Approximate values: calculated results with some random noise added.

Our approximate r2SCAN+rVV10 with HSE06 band edges estimate of the band offset CBM(MoTeS) − CBM(HfSeS) for MoTeS on HfSeS is about 0.29 eV.
In this work, the ideal work of separation for Au(100) (Fm-3m)/Ti2C(100) (Fd-3m) at the approximate r2SCAN+rVV10 level is about 2.89 J/m^2.
Our approximate r²SCAN estimate of the dopant energy at the interface relative to that in bulk In0.5Ga0.5As for Bi in place of As at the interface of In0.5Al0.5As on In0.5Ga0.5As(001) (1.44×10¹⁴ per cm²) is 0.0 eV.
The approximate HSE06 prediction for the donor level (0/+) above Ev of the Y_Zr–F_O pair in HfZrO4 (Pc, No. 7, an ordered alloy) is about 0.53 eV.
